Surrogate-model predictions

Nb2B3 (010) (Cmcm) on a zirconium nitride (100) (Fm-3m) substrate
functional: ML-predicted r²SCAN+rVV10
work of separation W_sep: 5.27 J m⁻²

Fm-3m LaSe(100) on Fm-3m Ag(100)
functional: ML-predicted r²SCAN+rVV10
work of separation W_sep: 1.23 J m⁻²

Fd-3m ZrW2(110) on P-421c Pd4S(110)
functional: ML-predicted r²SCAN+rVV10
work of separation W_sep: 5.49 J m⁻²

Pd3S (110) (Cmcm) on an indium (001) (I4/mmm) substrate
functional: ML-predicted r²SCAN+rVV10
work of separation W_sep: 2.65 J m⁻²

zirconium disilicide (010) (Cmcm) on a silver bromide (100) (Fm-3m) substrate
functional: ML-predicted r²SCAN+rVV10
remark: this method failed a lab check: work of separation
work of separation W_sep: 1.61 J m⁻²

rhenium (0001) (P63/mmc) on a niobium-germanium (100) (Pm-3n) substrate
functional: ML-predicted r²SCAN+rVV10
work of separation W_sep: 4.47 J m⁻²

silver (111) (Fm-3m) on a uranyl fluoride (0001) (R-3m) substrate
functional: ML-predicted r²SCAN+rVV10
remark: this method failed a lab check: work of separation
work of separation W_sep: 0.44 J m⁻²

ruthenium dioxide (100) (P42/mnm) on a titanium dioxide (100) (P42/mnm) substrate
functional: ML-predicted r²SCAN+rVV10
remark: this method failed a lab check: work of separation
work of separation W_sep: 2.74 J m⁻²

Sc(0001) on MoB(110) (α-MoB structure)
functional: ML-predicted r²SCAN+rVV10
remark: this method has passed no lab check, and failed one on pairs that react
work of separation W_sep: 4.04 J m⁻²

SrHg (110) (Pm-3m) on a Ti3AlN (110) (Pm-3m) substrate
functional: ML-predicted r²SCAN+rVV10
work of separation W_sep: 2.24 J m⁻²

Fd-3m MgCu2(100) on Pm-3n Nb3Ge(110)
functional: ML-predicted r²SCAN+rVV10
work of separation W_sep: 3.55 J m⁻²

Pd7Se2 (001) (P21/c) on a barium peroxide (001) (I4/mmm) substrate
functional: ML-predicted r²SCAN+rVV10
remark: this method failed a lab check: work of separation
work of separation W_sep: 0.73 J m⁻²

P4/nmm BaHI(001) on P42/mnm MgTa2O6(100)
functional: ML-predicted r²SCAN+rVV10
work of separation W_sep: 0.49 J m⁻²

cerium (001) coating on beryllium oxide (11−20) (wurtzite type)
functional: ML-predicted r²SCAN+rVV10
remark: this method failed a lab check: a work of adhesion's change between two substrates
work of separation W_sep: 1.27 J m⁻²

BaMoO3 (100) (Pm-3m) on a Ti3AlN (110) (Pm-3m) substrate
functional: ML-predicted r²SCAN+rVV10
work of separation W_sep: 4.39 J m⁻²

lutetium monosulfide (100) (Fm-3m) on a dizirconium silicide (101) (I4/mcm) substrate
functional: ML-predicted r²SCAN+rVV10
work of separation W_sep: 1.83 J m⁻²

rhodium (100) (Fm-3m) on an yttrium disilicide (10-11) (P6/mmm) substrate
functional: ML-predicted r²SCAN+rVV10
work of separation W_sep: 4.62 J m⁻²

zinc diphosphide (001) (P43212) on a copper niobium selenide (100) (P-43m) substrate
functional: ML-predicted r²SCAN+rVV10
work of separation W_sep: 0.67 J m⁻²

dimolybdenum carbide (010) (Pbcn) on a SrAg5 (11-21) (P6/mmm) substrate
functional: ML-predicted r²SCAN+rVV10
work of separation W_sep: 2.6 J m⁻²

LiPd (10-10) (P-6m2) on a Gd2BiO2 (001) (I4/mmm) substrate
functional: ML-predicted r²SCAN+rVV10
work of separation W_sep: 2.69 J m⁻²

Pm-3m SrMg(100) on Fm-3m PbSe(110)
functional: ML-predicted r²SCAN+rVV10
remark: this method failed a lab check: work of separation
work of separation W_sep: 1.36 J m⁻²

Im-3m Nb(100) on I-43d Cu15Si4(110)
functional: ML-predicted r²SCAN+rVV10
work of separation W_sep: 3.94 J m⁻²

NdHg (110) (Pm-3m) on an Ir3Si (001) (I4/mcm) substrate
functional: ML-predicted r²SCAN+rVV10
work of separation W_sep: 3.63 J m⁻²

MnIr (101) (P4/mmm) on a ruthenium aluminide (110) (Pm-3m) substrate
functional: ML-predicted r²SCAN+rVV10
work of separation W_sep: 4.42 J m⁻²